Formula & Symmetry & Functional & Modulus of elasticity [GPa] \\
\hline
BeAs2C3 & P6_3/mmc, #194 & ML-r2SCAN & 199 \\
Li2HgSiTe2Se2 & Fmm2 & ML-r2SCAN+rVV10 & 35.6 \\
MoLuNF & I4/m, #87 & ML-r2SCAN & 193 \\
Mg4Y5Ba & P4/mmm, #123 & ML-r2SCAN & 52 \\